Machine-learning estimates, not calculations

Task: estimate the estimated r2SCAN+rVV10 result for orthorhombic Mo2C(010) grown on hexagonal WB2(0001).
Answer: W_sep 5.59 J m-2

Q: What does estimated r2SCAN+rVV10 give for tetragonal MoSi2(001) grown on orthorhombic HfSi(210)?
A: The W_sep is 2.7 J m-2.